# Machine-learning estimates for real and hypothetical materials (not first-principles results)

compound; space group; functional; intensity of the strongest IR band [km/mol]
SrZn(WO4)2; R-3; ML-r²SCAN+U and HSE06; 3702
Sr4CaMgNi4O10; P31c; ML-r²SCAN+U and HSE06; 2685
Dy3Y3GaTe4RhO24; P-1; ML-r²SCAN+U and HSE06; 2557
CaY2Ag2O5; P21/m; ML-r²SCAN and HSE06; 1878
BaMg3SnN4; Cm; ML-r²SCAN; 1403
NaSrSnNbO6; F-43m; ML-r²SCAN and HSE06; 4408
Na2Ga2SiS6; Fdd2; ML-r²SCAN; 452
Sr3CaZrV2CuO12; R-3c; ML-r²SCAN+U and HSE06; 5535
Sc2InN3; I4/mmm; ML-r²SCAN; 6033
CeP5O14; P1; ML-r²SCAN+U and HSE06; 2177
GdYGa2O6; R3m; ML-PBEsol+U; 2159
Sr2Ti3Te8; C2/m; ML-r²SCAN; 1334